Properties predicted by machine learning for real and hypothetical materials (not calculations)

Within ML-DFT-r2SCAN, Al<sub>2</sub>In<sub>2</sub>La (space group I4/mmm) is found to have an imaginary part of the dielectric constant due to interband transitions at 1.25 eV of 32.